Machine-learning estimates, not calculations

- monoclinic HfO2 [P21/c], W on Hf's site next to interstitial K: ML-estimated HSE06 pair binding energy (energy cost of separating the pair) for (W_{Hf}–Kᵢ)⁺ from W_{Hf}⁰ + Kᵢ⁺ 0.17 eV